Task: estimate the ML-r2SCAN result for Mg2(SeO3)Br2 (Pnma).
Answer: phonon free energy F_ph(600 K) -92 meV per atom

Task: estimate the ML-r2SCAN result for TiCo3 (Pm-3m).
Answer: phonon free energy F_ph(600 K) -122 meV per atom

Task: estimate the ML-r2SCAN result for Ca10Sn6F (I-42m).
Answer: phonon free energy F_ph(600 K) -192 meV per atom

Task: estimate the ML-r2SCAN+rVV10 result for MgSnHgS4 (P-1).
Answer: phonon free energy F_ph(600 K) -151 meV per atom

Q: What does ML-r2SCAN give for Ag3WO3F3 (R3)?
A: The phonon free energy F_ph(600 K) is -142 meV per atom.

Task: estimate the ML-r2SCAN result for RbCl2F7 (P-1).
Answer: phonon free energy F_ph(600 K) -130 meV per atom

Q: What does ML-r2SCAN give for La9Al2Fe6B4As9 (Cmmm)?
A: The phonon free energy F_ph(600 K) is -143 meV per atom.

Task: estimate the ML-r2SCAN+rVV10 result for Pu9Te4Se8 (P42/mnm).
Answer: phonon free energy F_ph(600 K) -236 meV per atom

Q: What does ML-r2SCAN give for CrRh3 (Pm-3m)?
A: The phonon free energy F_ph(600 K) is -137 meV per atom.

Q: What does ML-r2SCAN give for RbSn2(AsO4)3 (R-3)?
A: The phonon free energy F_ph(600 K) is -47 meV per atom.

Q: What does ML-r2SCAN give for Be2GeSiAs4 (I-4)?
A: The phonon free energy F_ph(600 K) is -84 meV per atom.

Q: What does ML-r2SCAN+U give for lithium nickel phosphate (LiNiPO4) (Pnma)?
A: The phonon free energy F_ph(600 K) is -1 meV per atom.

Task: estimate the ML-r2SCAN+rVV10 result for InHCl4 (C2/c).
Answer: phonon free energy F_ph(600 K) -132 meV per atom

Q: What does ML-r2SCAN give for Sc6TeO12 (P1)?
A: The phonon free energy F_ph(600 K) is -25 meV per atom.

Q: What does ML-r2SCAN give for LaYHfNbGe2 (Pmma)?
A: The phonon free energy F_ph(600 K) is -181 meV per atom.

Task: estimate the ML-r2SCAN result for Li4Ge9O20 (C2).
Answer: phonon free energy F_ph(600 K) -15 meV per atom